Surrogate-model predictions

Pna21 CdP2(100) on Immm RbO(011) | estimated r2SCAN+rVV10 | work of separation per unit area: 0.4 J/m²
Pnnm CuSe2(101) on Fm-3m Co2FeAl(100) | estimated r2SCAN+rVV10 | work of separation per unit area: 3.2 J/m²
hexagonal hafnium(0001) with a hexagonal LaGa2(0001) overlayer | estimated r2SCAN+rVV10 | work of separation per unit area: 3.5 J/m²
hexagonal Hf3Al3C5(0001) with an orthorhombic chrome carbide (100) overlayer | estimated r2SCAN+rVV10 | work of separation per unit area: 3.6 J/m²
P63/mmc Nd(0001) on P63/mmc Dy(0001) | estimated r2SCAN+rVV10 | work of separation per unit area: 2.3 J/m²
rhombohedral RbSmO2(10-14) with an anti-PbCl2-type cesium sulfide (100) overlayer | estimated r2SCAN+rVV10 | work of separation per unit area: 0.2 J/m²
α-Ti2Se(010) with an orthorhombic dimolybdenum carbide (101) overlayer | estimated r2SCAN+rVV10 | work of separation per unit area: 3.8 J/m²
orthorhombic BaPdS2(010) with a cubic Co2MnSi(110) overlayer | estimated r2SCAN+rVV10 (remark: this method failed a lab check: work of separation) | work of separation per unit area: 1.5 J/m²
cubic silicon(100) with a tetragonal Cs2HgO2(110) overlayer | estimated r2SCAN+rVV10 | work of separation per unit area: 1.6 J/m²
fcc silver(100) with a hexagonal zirconium(10-11) overlayer | estimated r2SCAN+rVV10 | work of separation per unit area: 2.8 J/m²
cubic carbon(110) with a fcc platinum(110) overlayer | estimated r2SCAN+rVV10 (remark: this method failed a lab check: work of separation) | work of separation per unit area: 4.5 J/m²
Zr(0001) on VB(111) (CrB structure) | estimated r2SCAN+rVV10 (remark: this method has passed no lab check, and failed one on pairs that react) | interface separation energy: 4.5 J/m²
rhombohedral lanthanum aluminate (10-11) with a rhombohedral La4Ti3O12(01-12) overlayer | estimated r2SCAN+rVV10 | work of separation per unit area: 2.1 J/m²
P63/mmc Ti(0001) on P4/mmm K2PdCl4(001) | estimated r2SCAN+rVV10 (remark: this method failed a lab check: work of separation) | work of separation per unit area: 2.4 J/m²
rhombohedral Ti8C5(01-12) with a cubic TiW(110) [bcc (110)] overlayer | estimated r2SCAN+rVV10 | work of separation per unit area: 3.9 J/m²
Rh(111) on LaGaO3(100) (orthorhombic perovskite structure) | estimated r2SCAN+rVV10 (remark: this method failed a lab check: a work of adhesion's change between two substrates) | interface separation energy: 1.6 J/m²
bcc vanadium(100) with a cubic lutetium monosulfide (100) overlayer | estimated r2SCAN+rVV10 | work of separation per unit area: 2.1 J/m²
MAX-phase Ti2AlN(0001) with a cubic TmAu(110) overlayer | estimated r2SCAN+rVV10 | work of separation per unit area: 3.2 J/m²
P4/mbm Ta3B2(100) on Fddd BaAu2P4(001) | estimated r2SCAN+rVV10 (remark: this method failed a lab check: work of separation) | work of separation per unit area: 3.4 J/m²
tetragonal Ba2ZnN2(101) with a tetragonal zinc fluoride (110) overlayer | estimated r2SCAN+rVV10 | work of separation per unit area: 0.7 J/m²
tetragonal zirconium trialuminide (001) with a β-Mo2N(101) overlayer | estimated r2SCAN+rVV10 | work of separation per unit area: 4.1 J/m²
hexagonal Sc5Si3(0001) with a tetragonal yttrium tetraboride (100) overlayer | estimated r2SCAN+rVV10 | work of separation per unit area: 3.4 J/m²
cubic beryllium sulfide (111)B with a trigonal neodymium oxyselenide (0001) overlayer | estimated r2SCAN+rVV10 | work of separation per unit area: 1.3 J/m²
cubic tantalum carbide (100) with a rhombohedral bismuth(01-12) overlayer | estimated r2SCAN+rVV10 | work of separation per unit area: 1 J/m²
Pnma Cr3C2(001) on Fd-3m YIr2(100) | estimated r2SCAN+rVV10 | work of separation per unit area: 4.5 J/m²
strontium molybdate (001) (scheelite structure) with a titanium nitride (001) overlayer | estimated r2SCAN+rVV10 (remark: this method failed a lab check: a work of adhesion's change between two substrates) | interface separation energy: 0.9 J/m²
chalcopyrite CuBS2(110) with a rhombohedral PtTe(0001) overlayer | estimated r2SCAN+rVV10 (remark: this method failed a lab check: work of separation) | work of separation per unit area: 0.4 J/m²
half-Heusler VFeSb(110) with a cubic cesium lead chloride (110) overlayer | estimated r2SCAN+rVV10 | work of separation per unit area: 1.1 J/m²
tetragonal AgLaOS(001) with a monoclinic bismuth diselenide (100) overlayer | estimated r2SCAN+rVV10 | work of separation per unit area: 1 J/m²
hexagonal nickel antimonide (10-11) with a hexagonal zirconium(0001) overlayer | estimated r2SCAN+rVV10 | work of separation per unit area: 3.5 J/m²
MAX-phase Zr2InN(0001) with a cubic vanadium dihydride (110) overlayer | estimated r2SCAN+rVV10 | work of separation per unit area: 3.7 J/m²
spinel cobalt(II,III) oxide (100) with a cubic iron(II,III) oxide (100) overlayer | estimated r2SCAN+rVV10 (remark: this method failed a lab check: work of separation) | work of separation per unit area: 3.3 J/m²